Approximate values: calculated results with some random noise added.

With exchange and correlation described by approximate r²SCAN+rVV10 with HSE06 band edges, the electron Schottky barrier for orthorhombic CoGe2(110)/orthorhombic Mg2SiO4(101) (remark: this method failed a lab check: a barrier's change between two metals on one substrate) is about 3.8 eV.
Result for the In0.5Al0.5P/In0.5Ga0.5P(001) heterostructure with an interfacial P atom replaced by Se (1.55·10¹⁴ at./cm²), approximate HSE06 level, energy of segregation to the interface from within In0.5Al0.5P: 0.1 eV.
If approximate r²SCAN (VASP, relaxed) is used for substitutional Al on Ge site 4 (2 Ni and 2 Ge neighbors) in layer 1 of the a-Ni0.50Ge0.50/Ge interface (sample 3), the resulting segregation energy relative to the bulk is about -0.32 eV.
What does approximate PBE0 give for the binding energy ((Si(Sc)–Si(Sc))^{••} formed from Si(Sc)^{•} + Si(Sc)^{•}, isolated defects minus complex) of the silicon–silicon complex (Si(Sc)–Si(Sc)) in cubic O3Sc2? about 0.0 eV.
This section concerns La migration by the interstitial mechanism in BAs (F-43m, zinc-blende, charge +3) (remark: r2SCAN's barrier changed by -0.31 eV from the smaller supercell to the larger, so it may not be converged in the cell's size; The final single points moved r2SCAN's barrier by +0.19 eV, so it depends on the k-points, or on which electronic state a run finds), whose energy barrier for three-dimensional migration in approximate r2SCAN is 2.31 eV.
In this work, the shift in the Schottky barrier for electrons for B for Si in the film (site 2, with 4 Ti and 2 Si as neighbours) at a contact of amorphous Ti0.50Si0.50 on Si, sample 14 at the approximate HSE06 + SOC level is about -0.02 eV.
The approximate r2SCAN metastable transition level (-3/-4) above Ev for the tungsten–yttrium complex (W(Hf)–Y(Hf)) in HfO4Zr (Pc, chemically ordered alloy) (remark: some electrons of W_Hf–Y_Hf(-4) may be the host's own) is about 4.00 eV.
For a system consisting of Zn in place of Al, Ga or In at the interface of In0.5Al0.5P on In0.5Ga0.5P(001) (1.55×10¹⁴ per cm²), the approximate HSE06 energy on the Ga site in the fourth atomic layer of In0.5Ga0.5P relative to the main interface site is about -0.03 eV.
Approximate r2SCAN | diffusion of the Mo(Ni)-Vac(Ni) complex in orthorhombic NiSi | three-dimensional diffusion barrier (upper limit) | about 2.7 eV
System: Zr3Cu in contact with a-SiO2 (remark: a learned potential made the glass); functional: approximate r2SCAN; work of separation with slabs frozen at the interface geometry: 1.87 J/m2.
For Ge on Si's site next to O on C's site in 4H-SiC (P63mc), the approximate r2SCAN lowest total energy found for defects 3.61 Å apart minus that of the nearest pair in the +2 charge state is 0.0 eV.
[approximate HSE06] The energy of segregation to the interface from within In0.5Ga0.5As for Sc substituting for Al, Ga or In at the In0.5Al0.5As/In0.5Ga0.5As(001) interface (1.44·10¹⁴ at./cm²) is 0.0 eV.
